crystal, functional, remark, result
In₀.₁₂₅Ga₀.₈₇₅As₀.₁₂₅Sb₀.₈₇₅/Hg₀.₂₅Zn₀.₃₇₅Cd₀.₁₈₇₅Mg₀.₁₈₇₅Se heterostructure grown on InAs(001), ML-HSE06+SOC, this method failed a lab check, valence-band offset (In₀.₁₂₅Ga₀.₈₇₅As₀.₁₂₅Sb₀.₈₇₅ minus Hg₀.₂₅Zn₀.₃₇₅Cd₀.₁₈₇₅Mg₀.₁₈₇₅Se) 1.22 eV
InAs/Ga₀.₆₈₇₅In₀.₃₁₂₅P heterostructure grown on Al₀.₇₅Ga₀.₂₅As(001), ML-HSE06+SOC, this method failed a lab check, valence-band offset (InAs minus In₀.₃₁₂₅Ga₀.₆₈₇₅P) 0.72 eV
In₀.₀₆₂₅Al₀.₈₇₅Ga₀.₀₆₂₅Sb/Al₀.₁₈₇₅In₀.₈₁₂₅P heterostructure grown on InP(001), ML-HSE06+SOC, this method failed a lab check, valence-band offset (In₀.₀₆₂₅Al₀.₈₇₅Ga₀.₀₆₂₅Sb minus In₀.₈₁₂₅Al₀.₁₈₇₅P) 1.03 eV
Si/GaAs on InP(110), ML-HSE06+SOC, this method failed a lab check, valence-band offset (Si minus GaAs) -0.06 eV
Ga₀.₅Al₀.₅As/In₀.₂₅Ga₀.₇₅As₀.₆₈₇₅P₀.₃₁₂₅ heterostructure grown on InP(110), ML-HSE06+SOC, this method failed a lab check, valence-band offset (Al₀.₅Ga₀.₅As minus In₀.₂₅Ga₀.₇₅As₀.₆₈₇₅P₀.₃₁₂₅) -0.14 eV
InAs/InP₀.₁₈₇₅As₀.₈₁₂₅ heterostructure grown on InAs₀.₃₇₅P₀.₆₂₅(001), ML-HSE06+SOC, this method failed a lab check, valence-band offset (InAs minus InAs₀.₈₁₂₅P₀.₁₈₇₅) 0.10 eV
Al₀.₆₂₅Ga₀.₃₇₅As₀.₀₆₂₅Sb₀.₉₃₇₅/Ga₀.₃₁₂₅Al₀.₆₈₇₅Sb heterostructure grown on GaSb(110), ML-HSE06+SOC, this method failed a lab check, valence-band offset (Al₀.₆₂₅Ga₀.₃₇₅As₀.₀₆₂₅Sb₀.₉₃₇₅ minus Al₀.₆₈₇₅Ga₀.₃₁₂₅Sb) -0.02 eV
MgS/Sn₀.₀₆₂₅Ge₀.₉₃₇₅ heterostructure grown on ZnTe(001), ML-HSE06+SOC, this method failed a lab check, valence-band offset (MgS minus Ge₀.₉₃₇₅Sn₀.₀₆₂₅) -2.27 eV
Ga₀.₁₈₇₅Al₀.₈₁₂₅As/GaSb₀.₃₇₅P₀.₆₂₅ heterostructure grown on InP(001), ML-HSE06+SOC, this method failed a lab check, valence-band offset (Al₀.₈₁₂₅Ga₀.₁₈₇₅As minus GaP₀.₆₂₅Sb₀.₃₇₅) -0.62 eV
AlP0.875Sb0.125/In0.8125Al0.1875As0.3125P0.6875 on GaAs(110), ML-HSE06+SOC, this method failed a lab check, valence-band offset (AlP₀.₈₇₅Sb₀.₁₂₅ minus In₀.₈₁₂₅Al₀.₁₈₇₅As₀.₃₁₂₅P₀.₆₈₇₅) -0.33 eV
Ge₀.₃₄₃₇₅Si₀.₆₅₆₂₅/Ge₀.₂₅Si₀.₇₅ heterostructure grown on Si₀.₅Ge₀.₅(001), ML-HSE06+SOC, this method failed a lab check, valence-band offset (Si₀.₆₅₆₂₅Ge₀.₃₄₃₇₅ minus Si₀.₇₅Ge₀.₂₅) 0.05 eV
ZnS0.375Se0.625/GaAs0.75Sb0.25 on GaAs(001), ML-HSE06+SOC, this method failed a lab check, valence-band offset (ZnS₀.₃₇₅Se₀.₆₂₅ minus GaAs₀.₇₅Sb₀.₂₅) -1.43 eV